Machine-learning estimates, not calculations

Crystal  Symmetry  System  Theory  Result
diamond cubic elemental silicon  Fd-3m, #227  N interstitial complexed with Ag on a lattice site (N_i–Ag_Si)  ML-predicted HSE  pair binding energy for Ag_Si^× + N_i^× -> (Ag_Si–N_i)^× (energy released on pairing) 1.45 eV
2H-aluminium nitride  -  Al vacancy complexed with Li incorporated on the Al sublattice (V_Al–Li_Al)  ML-predicted HSE  pair binding energy for Li_Al′′ + V_Al^× -> (Li_Al–V_Al)′′ (energy released on pairing) 0.23 eV
zinc-blende cadmium(II) telluride  -  Te vacancy complexed with Mg incorporated on the Cd sublattice (V_Te–Mg_Cd)  ML-predicted HSE  pair binding energy for neutral defects (energy released on pairing) 0.14 eV
zinc-blende GaP  F-43m  La on Ga's site next to interstitial C  ML-estimated HSE  pair binding energy for neutral defects (energy released on pairing) 0.49 eV
β-trisilicon tetranitride  P63/m, #176  Be interstitial complexed with a N vacancy (Be_i–V_N)  surrogate HSE  pair binding energy for neutral defects (energy released on pairing) 3.47 eV
cubic indium(III) phosphide  F-43m, #216  Ni interstitial complexed with Hf incorporated on the In sublattice (Ni_i–Hf_In)  surrogate HSE  pair binding energy for Hf_In^• + Ni_i^• -> (Hf_In–Ni_i)^•• (energy released on pairing) -0.29 eV
monoclinic zirconium oxide  -  Ta incorporated on the Zr sublattice complexed with Ba incorporated on the Zr sublattice (Ta_Zr–Ba_Zr)  ML-estimated HSE  pair binding energy for Fermi level in the middle of the gap (energy released on pairing) 0.54 eV
monoclinic HfZrO4 (hafnium zirconate)  Pc, #7  Cd incorporated on the Zr sublattice complexed with Ag incorporated on the Hf sublattice (Cd_Zr–Ag_Hf), an ordered alloy  ML-HSE  pair binding energy for Ag_Hf′′ + Cd_Zr′′ -> (Ag_Hf–Cd_Zr)′′′′ (energy released on pairing) -0.23 eV
baddeleyite-type hafnium dioxide  -  Ba incorporated on the Hf sublattice complexed with As incorporated on the O sublattice (Ba_Hf–As_O)  ML-predicted HSE  pair binding energy for Fermi level at the conduction band minimum (energy released on pairing) -0.14 eV
InGaZnO4  P2/m  Al on Zn's site next to Sb on Zn's site, an ordered alloy  ML-estimated HSE  pair binding energy for Al_Zn^• + Sb_Zn^••• -> (Al_Zn–Sb_Zn)^•••• (energy released on pairing) -0.89 eV
4H-SiC  P63mc  Ta on Si's site next to interstitial Li  estimated HSE  pair binding energy for Ta_Si^• + Li_i^• -> (Ta_Si–Li_i)^•• (energy released on pairing) -0.02 eV
zinc-blende ZnSe  F-43m  In on Zn's site next to interstitial Na  ML-predicted HSE  pair binding energy for In_Zn^• + Na_i^• -> (In_Zn–Na_i)^•• (energy released on pairing) -0.36 eV
2H-molybdenum(IV) sulfide  P63/mmc, #194  Se incorporated on the S sublattice complexed with As incorporated on the S sublattice (Se_S–As_S)  surrogate HSE  pair binding energy for As_S^× + Se_S^× -> (As_S–Se_S)^× (energy released on pairing) -0.04 eV
cubic yttrium(III) oxide  -  Cl incorporated on the O sublattice complexed with Ba incorporated on the Y sublattice (Cl_O–Ba_Y)  ML-predicted HSE  pair binding energy for Ba_Y^• + Cl_O^• -> (Ba_Y–Cl_O)^•• (energy released on pairing) 0.66 eV
wurtzite gallium(III) nitride  -  Cl interstitial complexed with Ba incorporated on the Ga sublattice (Cl_i–Ba_Ga)  ML-HSE  pair binding energy for Ba_Ga^• + Cl_i^• -> (Ba_Ga–Cl_i)^•• (energy released on pairing) 0.41 eV
α-aluminium oxide  R-3c, #167  Li incorporated on the Al sublattice complexed with B incorporated on the Al sublattice (Li_Al–B_Al)  surrogate HSE  pair binding energy for B_Al^× + Li_Al′ -> (B_Al–Li_Al)′ (energy released on pairing) 0.87 eV
α-quartz silicon dioxide  -  Fe interstitial complexed with Sb incorporated on the Si sublattice (Fe_i–Sb_Si)  ML-HSE  pair binding energy for Fermi level in the middle of the gap (energy released on pairing) 0.62 eV
ZB gallium(III) arsenide  -  H interstitial complexed with Nb incorporated on the Ga sublattice (H_i–Nb_Ga)  estimated HSE  pair binding energy for Nb_Ga^× + H_i^• -> (Nb_Ga–H_i)^• (energy released on pairing) 0.8 eV
HfSiO4  I41/amd  Ta on Si's site next to a vacancy of Si  ML-estimated HSE  pair binding energy for neutral defects (energy released on pairing) 4.27 eV
bixbyite In2O3  Ia-3  Hf on In's site next to interstitial Fe  surrogate HSE  pair binding energy for Hf_In^• + Fe_i^•• -> (Hf_In–Fe_i)^••• (energy released on pairing) -0.69 eV
germanium-I  -  Ni interstitial complexed with As on a lattice site (Ni_i–As_Ge)  estimated HSE  pair binding energy for As_Ge^• + Ni_i^× -> (As_Ge–Ni_i)^• (energy released on pairing) -0.01 eV
beta-gallia  -  Be interstitial complexed with Ti incorporated on the Ga sublattice (Be_i–Ti_Ga)  estimated HSE  pair binding energy for Ti_Ga^× + Be_i^× -> (Ti_Ga–Be_i)^× (energy released on pairing) 0.09 eV
alpha-quartz germanium oxide  P3121, #152  Co interstitial complexed with Y incorporated on the Ge sublattice (Co_i–Y_Ge)  estimated HSE  pair binding energy for Y_Ge^× + Co_i^•• -> (Y_Ge–Co_i)^•• (energy released on pairing) 1.05 eV
cubic MgO (magnesia)  Fm-3m, #225  Sc incorporated on the Mg sublattice complexed with C incorporated on the O sublattice (Sc_Mg–C_O)  estimated HSE  pair binding energy for Fermi level at the conduction band minimum (energy released on pairing) 1.45 eV